Machine-learning estimates, not calculations

With estimated DFT-HSE06, we obtain for Cd on Si's site next to P on Zr's site in ZrSiO4 (I41/amd) (remark: shallow levels aren't counted) an acceptor level (0/-) above E_v of 1.59 eV.

Calculations on the Li interstitial paired with a substitutional Ag impurity at the Cu site in Cu2O (Pn-3m) with ML-predicted DFT-HSE06 yield a pairing energy (positive = bound) for Ag_Cu⁰ + Li_i⁺ → (Ag_Cu-Li_i)⁺ of 0.22 eV.

Calculations on a substitutional Ti impurity at the Hf site paired with a substitutional Ca impurity at the Hf site in HfO2 (Pca21) with surrogate DFT-HSE06 yield a pairing energy (positive = bound) for Ca_Hf²⁻ + Ti_Hf⁻ → (Ca_Hf-Ti_Hf)³⁻ of -0.21 eV.

Calculations on a substitutional O impurity paired with a substitutional Bi impurity in cubic diamond (C) with ML-predicted DFT-HSE06 yield a pairing energy (positive = bound) for Bi_C⁺ + O_C⁰ → (Bi_C-O_C)⁺ of 4.03 eV.

Calculations on interstitial Si diffusion in bixbyite Y2O3 (Ia-3) (+2 charge state) with surrogate DFT-r2SCAN yield a migration barrier of 1.72 eV.

Calculations on diffusion of C-site Re via C vacancies in 4H-SiC (P63mc) (-2 charge state) with ML-estimated DFT-r2SCAN yield a migration barrier of 3.82 eV.

With ML-estimated DFT-HSE06, we obtain for the Mn interstitial paired with a substitutional N impurity at the O site in theta-Al2O3 a pairing energy (positive = bound) for neutral defects of 3.07 eV.

With estimated DFT-HSE06, we obtain for Cl on P's site next to Ga on P's site in zinc-blende InP (F-43m) a pairing energy (positive = bound) for Cl_P²⁺ + Ga_P⁺ → (Cl_P-Ga_P)³⁺ of -0.18 eV.

With surrogate DFT-HSE06, we obtain for Cu on Si's site next to O on Si's site in HfSiO4 (I41/amd) (remark: shallow levels aren't counted) an acceptor level (0/-) above E_v of 1.91 eV.

With ML-DFT-r2SCAN, we obtain for interstitial Hf diffusion in bixbyite Sc2O3 (Ia-3) (neutral) a migration barrier of 1.97 eV.

With estimated DFT-HSE06, we obtain for a substitutional Mg impurity at the Ge site paired with a substitutional F impurity at the O site in rutile GeO2 (P42/mnm) (remark: shallow levels aren't counted) a donor level (+/0) above E_v of 0.53 eV.

Calculations on a N interstitial paired with a substitutional Ca impurity at the Ga site in GaN with ML-predicted DFT-HSE06 (remark: shallow levels aren't counted) yield an acceptor level (0/-) above E_v of 2.48 eV.